{"formula": "orthorhombic GeS (001)/orthorhombic Sr2SnS4 (100) heterojunction", "xc": "ML-r²SCAN+rVV10 with HSE06 band edges", "valence offset (film less substrate) [eV]": 1.5}